Y<sub>2</sub>ZrRh (Imm2); ML-r2SCAN; mean sound speed 2.73 km/s
CuGaMg<sub>4</sub> (I4<sub>1</sub>/amd); ML-r2SCAN; mean sound speed 3.49 km/s
MgSe<sub>5</sub> (Cmcm); ML-r²SCAN+rVV10; mean sound speed 1.97 km/s
Sr<sub>3</sub>Pd<sub>2</sub>In<sub>7</sub> (R-3m); ML-r2SCAN; mean sound speed 2.19 km/s